- 1L-WSSe (S side down) on an Ir (100) electrode: ML-r2SCAN+rVV10 unrelaxed work of adhesion 1.6 J m⁻²
- 1L-α-In2Se3 (octahedral In down) on a Pb (100) electrode: ML-r2SCAN+rVV10 unrelaxed work of adhesion 0.5 J m⁻²